A machine-learned model estimated all of the following values to approximate the stated functional; they are not calculations or measurements. Some random noise has been added.

For the silver–bismuth complex (Ag_i–Bi_S) in cubic ZnS, the pairing energy (neutral pair from neutral constituents, energy released on pairing) expected from estimated hybrid DFT (HSE06) is 2.7 eV.
The estimated hybrid DFT (HSE06) pairing energy (neutral defects, positive if bound) for the P_O–N_O center in cuprite (Cu₂O) is 0.05 eV.
The estimated hybrid DFT (HSE06) value of the pairing energy for neutral defects (energy released on pairing) for a nearest-neighbor Bi_O–Ru_Si pair in zircon (ZrSiO4) is about 3.81 eV.
For the binding energy (positive if they attract) (between neutral defects) for Sn_Zn–Ni_Zn in wurtzite zinc oxide, the estimated hybrid DFT (HSE06) value is 1.5 eV.
In this work, the association energy (neutral pair from neutral constituents, isolated defects minus complex) for an interstitial W atom paired with an interstitial H atom in CdTe at the estimated hybrid DFT (HSE06) level is about 2.18 eV.
As for a pair made of gold in an interstitial position and ruthenium in an interstitial position (Auᵢ–Ruᵢ) in cubic ZnS, the association energy for neutral pair from neutral constituents (positive if bound) with estimated hybrid DFT (HSE06) comes out at 1.6 eV.
In the estimated hybrid DFT (HSE06) description of the centre in MoSe2 monolayer resulting from the capture of the C adatom by a single Se vacancy, the pair stabilization energy (energy saved by combining two neutral defects into a neutral complex) is about 2.85 eV.
In the case of a vacant S site and Ti at a site normally held by W side by side in WS2 monolayer, the neutral-state binding energy from estimated hybrid DFT (HSE06) is about 1.33 eV.
Note on the chromium-sodium pair (Cr_i–Na_B) in zinc-blende boron monoarsenide: binding energy of the complex for neutral pair from neutral constituents (isolated defects minus complex) with estimated hybrid DFT (HSE06) is about 3.3 eV.
Q: What is the estimated hybrid DFT (HSE06) binding energy for neutral pair from neutral constituents (positive means attraction) for a defect pair of a Nb interstitial defect and a Mn interstitial defect in diamond (C)? A: 4.8 eV.
If estimated hybrid DFT (HSE06) is used for a pair of adjacent defects in MoS2 monolayer comprising an extra Pt atom on the monolayer and the Sc_Mo substitutional defect, the resulting association energy (energy released on pairing, with all species neutral) is 2.2 eV.
For a system consisting of a Mn–As defect pair (Mn$_{i}$–As$_{S}$) in tungstenite (WS$_2$) (P6$_3$/mmc), the estimated hybrid DFT (HSE06) binding energy of the complex (neutral defects, positive = bound) is about 1.7 eV.
The binding energy (positive if they attract) (between neutral defects) obtained with estimated hybrid DFT (HSE06) for a tungsten interstitial defect neighboring a nickel substitutional on aluminum (Wᵢ–Ni_Al) in θ-Al₂O₃ (C2/m) is about 5.7 eV.
Applied to sodium at an interstitial site complexed with a tin atom occupying a nitrogen lattice site (Na_i–Sn_N) in sinoite (N2OSi2), estimated hybrid DFT (HSE06) gives the pairing energy for neutral pair from neutral constituents (> 0 is attractive) as about 4.1 eV.
In the case of a vacancy of Zr next to interstitial Na in HfZrO4 (Pc, an ordered alloy), the association energy (neutral pair from neutral constituents, positive means attraction) from estimated hybrid DFT (HSE06) is 7.6 eV.
The predicted pair binding energy (neutral pair from neutral constituents, energy released on pairing) for the (H(O)–Ti(i)) defect complex in rutile TiO2, using estimated hybrid DFT (HSE06), is about 0.55 eV.
With estimated hybrid DFT (HSE06), the binding energy (positive if they attract) (between neutral defects) for the Hf interstitial next to a Cd vacancy defect (Hfᵢ–Vac_{Cd}) in CdTe is about 3.5 eV.
Checked the estimated hybrid DFT (HSE06) binding energy E$_{b}$ for neutral defects (positive = bound) for the $\mathrm{Se_{O}}$-$\mathrm{Bi_{O}}$ associate in rutile titanium dioxide and got 1.46 eV.
